Machine-learning estimates, not calculations

Lu on Ga's site next to Si on Ga's site in zinc-blende GaAs (space group F-43m) was studied in ML-predicted HSE06, where its binding energy in the neutral charge state equals 0.06 eV.
Within ML-estimated HSE06, a complex of Mg replacing a B atom and Ta replacing a B atom in bulk hexagonal BN is found to have a binding energy of the complex formed via Mg_B(-1) + Ta_B(+1) → Mg_B–Ta_B(0) of 1.74 eV.
Li in place of one Hf atom paired with a H atom at an interstitial site in m-HfO2 was studied in ML-predicted HSE06, where its binding energy (positive if they attract) (Li_Hf(-1) + H_i(+1) → Li_Hf–H_i(0)) equals 1.11 eV.
Within ML-estimated HSE06, N at an O site paired with Sb substituting for Al in sapphire (Al2O3) is found to have a binding energy, neutral complex from neutral partners of 3.01 eV.
The N_O-V_Si pair in Si2N2O (space group Cmc21) was studied in ML-estimated HSE06, where its binding energy associated with N_O(+1) + v_Si(+1) → N_O–v_Si(+2) equals 3.54 eV.
Manganese replacing a titanium atom beside magnesium in place of one titanium atom in rutile TiO2 was studied in ML-predicted HSE06, where its binding energy of the neutral pair equals 0.75 eV.
The F_As-S_As complex in In0.5Ga0.5As, with In and Ga in alternate (001) planes (the real alloy is mostly random) was studied in ML-estimated HSE06, where its binding energy with pair and constituents neutral equals 0.47 eV.
A single Mo atom replacing Ga adjacent to N on the O sublattice in β-Ga2O3 was studied in ML-predicted HSE06, where its binding energy (positive if they attract) (between neutral defects) equals 1.5 eV.
Carbon replacing an oxygen atom next to phosphorus on the lanthanum site in hexagonal La2O3 was studied in surrogate HSE06, where its binding energy in the neutral charge state equals 3.51 eV.
Within ML-HSE06, Mo on Hf's site next to Zr on Si's site in HfSiO4 (space group I41/amd) is found to have a binding energy in the neutral charge state of 0.35 eV.
A nearest-neighbor pair of an Y atom occupying a Mo site and Al in place of one Mo atom in molybdenite (MoS2) (space group P63/mmc) was studied in surrogate HSE06, where its reaction energy gain for Al_Mo(-2) + Y_Mo(-1) → Al_Mo–Y_Mo(-3) equals -0.29 eV.
Within ML-HSE06, a nearest-neighbor pair of a Be_i interstitial and Hf at a Si site in α-quartz SiO2 is found to have a binding energy (attraction positive) for Hf_Si(0) + Be_i(0) → Hf_Si–Be_i(0) of 0.61 eV.
Within estimated HSE06, the Be_Ga-Cl_N complex in wurtzite GaN is found to have a binding energy of the complex formed via Be_Ga(-1) + Cl_N(+2) → Be_Ga–Cl_N(+1) of 1.99 eV.
Within surrogate HSE06, a Si atom occupying an O site paired with Ti replacing a Zn atom in wurtzite ZnO is found to have a stabilization energy of the pair in Si_O(0) + Ti_Zn(+2) → Si_O–Ti_Zn(+2) of 0.39 eV.
Within ML-estimated HSE06, the Ag_Al-Y_Al complex in wurtzite AlN is found to have a neutral complex dissociation energy of 0.21 eV.
Within ML-HSE06, F on the O sublattice adjacent to substitutional P on the Sn site in rutile SnO2 (space group P42/mnm) is found to have a pair binding energy for a Fermi level at the conduction band's bottom of 0.09 eV.
Silver replacing a zirconium atom next to a lanthanum atom occupying a zirconium site in monoclinic ZrO2 (space group P21/c) was studied in ML-estimated HSE06, where its binding energy (positive if they attract) (Ag_Zr(-1) + La_Zr(-1) → Ag_Zr–La_Zr(-2)) equals 0.53 eV.
Within surrogate HSE06, an O_N substitution beside a Li_Si substitution in β-Si3N4 is found to have a binding energy (positive if they attract) (Li_Si(-3) + O_N(+1) → Li_Si–O_N(-2)) of 3.49 eV.
Within surrogate HSE06, the Br_C-Li_i pair in 3C-SiC (space group F-43m) is found to have a complex binding energy for total charge +4 of -1.25 eV.
The 1NN complex of Ga on the Zn sublattice with As at a site normally held by S in zinc-blende ZnS (space group F-43m) was studied in ML-estimated HSE06, where its fixed-charge binding energy for As_S(0) + Ga_Zn(+1) → As_S–Ga_Zn(+1) equals 0.33 eV.
A complex of N substituting for Si and a Fe atom at an interstitial site in silicon was studied in ML-HSE06, where its binding energy (positive if they attract) (N_Si(0) + Fe_i(0) → N_Si–Fe_i(0)) equals 1.31 eV.
The S_O-Cl_i pair in bixbyite In2O3 (space group Ia-3) was studied in surrogate HSE06, where its charge-neutral pair binding energy equals 0.24 eV.
Within ML-predicted HSE06, the nearest-neighbour pair of Be at a site normally held by Sn and Zr on the Sn sublattice in litharge-type SnO is found to have a neutral complex dissociation energy of 0.14 eV.
Within surrogate HSE06, Sb at a site normally held by In immediately neighbouring a single Y atom replacing Zn in InGaZnO4 (space group P2/m) (an ordered alloy) is found to have a binding energy (positive if they attract) (between neutral defects) of -0.48 eV.